Calculated results with some random noise added

Q: What does approximate HSE06 give for magnesium substituting for indium paired with selenium replacing a phosphorus atom in zinc-blende InP?
A: The binding energy in the neutral charge state is 1.76 eV.